Estimated by a model fitted to DFT

[estimated r2SCAN+rVV10] YTaO4(001) on top of AlGa3N4(010) [wurtzite (11-20)]: W_sep = 2.4 J/m2
[estimated r2SCAN+rVV10] Cmcm CaAg(010) on P-6m2 WN(0001): W_sep = 3.7 J/m2
[estimated r2SCAN+rVV10] SrF2(110) covered by Co(0001) (remark: this method failed a lab check: a work of adhesion's change between two substrates): W_sep = 0.5 J/m2
[estimated r2SCAN+rVV10] Re(0001) on top of Mo(110): W_sep = 5.6 J/m2
[estimated r2SCAN+rVV10] FeNi3(100) on top of β-W(100): W_sep = 6 J/m2
[estimated r2SCAN+rVV10] Fm-3m Ir2P(110) on R-3m Bi3Se4(0001): W_sep = 1.5 J/m2
[estimated r2SCAN+rVV10] TaSi2(10-10) on top of Y2C(10-14): W_sep = 2.9 J/m2
[estimated r2SCAN+rVV10] I4/mmm Gd2BiO2(103) on Pnma Ni2Ge(101): W_sep = 1.5 J/m2
[estimated r2SCAN+rVV10] Dy(10-10) on top of ZrGe(010): W_sep = 2.6 J/m2
[estimated r2SCAN+rVV10] R-3c NdAlO3(10-14) on Fm-3m Ar(100): W_sep = 0.2 J/m2
[estimated r2SCAN+rVV10] SrPd2(100) on top of ZrSe3(001) (remark: this method failed a lab check: work of separation): W_sep = 1.4 J/m2
[estimated r2SCAN+rVV10] CaMg2As2(0001) on top of Li3P(0001): W_sep = 1.5 J/m2
[estimated r2SCAN+rVV10] Ba3P2O8(0001) on top of K2Se(111): W_sep = 0.8 J/m2
[estimated r2SCAN+rVV10] Pbcn FeAl3Si2(001) on Fm-3m HoS(100): W_sep = 1.6 J/m2